Estimates, from a fitted model

# ML-estimated lattice parameter a [Å]; ML-estimated volume per atom V₀ [Å³]; ML-estimated maximum zone-centre phonon frequency [cm⁻¹]; ML-estimated thermal conductivity [W/(m K)]
KNa₂ScH₆ [No. 225] 7.15, 13.3, 1359, 2.85
KCeP₄Os₄ [No. 123] 4.067, 18.0, 464, 12.0
SrCu2As1.3Sb0.7 [I4/mmm] 4.356, 20, 197, 13.5
Ag₂MgAu [No. 216] 5.679, 17.0, 207, 187
Ce16.25Eu0.05Ta0.6V68.9Cu14.2 [P6/mmm] 7.65, 16.5, 319, 11.1
Dy₂Mo₁₇ [No. 194] 7.49, 16.6, 296, 50
TiFe₃ [No. 191] 5.219, 12.4, 317, 19.6
CuCr1.5Sn0.5S4 [Fd-3m] 10.12, 17.9, 387, 1.49
Eu₄MgOs [No. 216] 12.11, 32, 183, 1.08
Nb₂.₇₂Pt₀.₂₈In [No. 215] 7.33, 18.4, 251, 11.9
Ag₀.₀₄Cu₂.₉₇Sb₀.₈₉As₀.₁₂Se₃.₉₈ [No. 121] 5.765, 23, 229, 2.18
WPb₂ [No. 139] 4.694, 23, 152, 10.1
Ti₃Al₂CuO [No. 227] 10.18, 13.5, 529, 5.6
NiMnP [No. 225] 6.245, 12.1, 408, 8.1
Cu₃NbS₃.₇Se₀.₃ [No. 215] 5.716, 20, 431, 3.27
C₃MnNaO₃ [No. 148] 6.84, 13.1, 1792, 3.60
Mg₂Pd [No. 140] 7.41, 18.6, 284, 65
Mo0.83Hf0.17 [Im-3m] 4.050, 16.4, 269, 86
La₅Co₂₁B₄ [No. 191] 4.956, 13.6, 448, 15.7
AgTe₂ [No. 205] 7.14, 27, 161, 7.5
Na0.9La0.1Zn13 [Fm-3c] 11.96, 16.1, 253, 39.2
FeSnIr₂ [No. 225] 6.069, 15.1, 199, 28.4
Ce₃GaI₃ [No. 214] 12.34, 35, 182, 0.64
ZrGeAu [No. 189] 5.399, 17.9, 235, 7.9